Calculated results with some random noise added

approximate HSE06 gives a complex of Sn on the Hf site and a Sr_Hf substitution in monoclinic HfO2 (P21/c) (remark: some electrons of Sn_Hf–Sr_Hf(-4) may be the host's own) a binding energy of the pair in charge state -4 of -0.9 eV.